Rough figures, taken from calculations and perturbed at random

approximate hybrid DFT (HSE06) gives F on O's site next to Ti on Hf's site in monoclinic HfO2 (P21/c) a (0/1-) acceptor level above the valence band of 4.64 eV.